Estimates, from a fitted model

For each compound: ML-estimated band gap [eV]; ML-estimated heat conductivity [W/(m K)]
BiZnH₃SeO₇ is 3.62 1.01
Sn₀.₉Al₀.₁Se₂ is 1.24 2.41
P63mc Zn0.99Rb0.01O is 3.25 34.5
Cr₁.₉Mo₀.₁TeO₆ is 2.38 14.3
KNaMoO₄ is 4.56 2.06
Cs₀.₈₄Rb₀.₁₆SnI₃ is 1.32 0.323
Zn₃Tb₂(TaO₄)₄ (Pbcn, no. 60) is 4.06 1.50
Cs₁.₄Rb₀.₆Te (Pnma, no. 62) is 3.21 0.65
TiSbTe3 is 0.18 0.80
GaSe₀.₉₇S₀.₀₃ is 2.12 11.9
Cs₀.₅₄Rb₀.₄₆SnI₃ is 1.42 0.296
Ca₂MnZnOsO₇ is 0.94 2.12
CsLuHgS₃ is 3.09 0.74
AgInTe₂O₆ is 3.43 1.30
Al₀.₉In₀.₁N is 4.96 18.9
CsTb₂Ag₃S₅ is 2.30 0.61